Estimates, from a fitted model

For each compound: ML-estimated highest phonon frequency ω_max [THz]; ML-estimated Young modulus [GPa]; ML-estimated thermal conductivity [W/(m K)]; ML-estimated melting point [K]; ML-estimated energy of formation [eV/atom]
PdTl2F6 = 16.6 29.3 1.06 733 -1.77
CdEr2Si2 = 10.2 151 16.5 1787 -0.68
Zr0.38Y0.62O1.893 [Fm-3m, cubic] = 22.7 231 2.92 2666 -3.83
Dy2Ti4O11 = 25.4 205 2.31 2019 -3.52
Sr0.3Ca0.7O = 12.5 174 8.5 2687 -3.23
Na4H3IO3 = 88.2 23.2 2.38 755 -1.45
CsBr0.95I0.05 = 2.42 20.6 0.80 908 -2.10
HfTl2F6 = 16.2 27.6 0.98 804 -3.04